Neural-network predictions for real and hypothetical materials

a Si0.3125Ge0.6875/Si0.5Ge0.4375Sn0.0625 heterostructure on a (001) Si0.5Ge0.5 substrate was studied in ML-HSE06+SOC (remark: this method failed a lab check), where its conduction band offset (Si0.5Ge0.4375Sn0.0625 relative to Si0.3125Ge0.6875) equals -0.11 eV.
a Zn0.25Cd0.75S0.8125Se0.1875/AlAs0.375Sb0.625 heterostructure on a (001) GaSb substrate was studied in ML-HSE06+SOC (remark: this method failed a lab check), where its conduction band offset (AlAs0.375Sb0.625 relative to Zn0.25Cd0.75S0.8125Se0.1875) equals 0.89 eV.
Within ML-HSE06+SOC, a Si0.0625Ge0.9375/Si0.15625Ge0.84375 heterostructure on a (001) Si0.5Ge0.5 substrate (remark: this method failed a lab check) is found to have a conduction band offset (Si0.15625Ge0.84375 relative to Si0.0625Ge0.9375) of -0.03 eV.
Within ML-HSE06+SOC, an In0.25Ga0.75As/GaAs0.1875Sb0.8125 heterostructure on a (001) InP substrate (remark: this method failed a lab check) is found to have a conduction band offset (GaAs0.1875Sb0.8125 relative to In0.25Ga0.75As) of 0.63 eV.
an In0.4375Al0.5625As0.25P0.75/In0.5625Al0.4375As heterostructure on a (110) GaSb substrate was studied in ML-HSE06+SOC (remark: this method failed a lab check), where its conduction band offset (In0.5625Al0.4375As relative to In0.4375Al0.5625As0.25P0.75) equals -0.20 eV.
Within ML-HSE06+SOC, an Al0.375Ga0.625As/AlP heterostructure on a (001) GaAs substrate (remark: this method failed a lab check) is found to have a conduction band offset (AlP relative to Al0.375Ga0.625As) of -0.64 eV.
Within ML-HSE06+SOC, a GaSb/In0.875Ga0.125As0.125P0.875 heterostructure on a (001) InP substrate (remark: this method failed a lab check) is found to have a conduction band offset (In0.875Ga0.125As0.125P0.875 relative to GaSb) of -0.58 eV.
Within ML-HSE06+SOC, GaSb/CdS0.6875Se0.3125 on GaAs(110) (remark: this method failed a lab check) is found to have a conduction band offset (CdS0.6875Se0.3125 relative to GaSb) of -0.42 eV.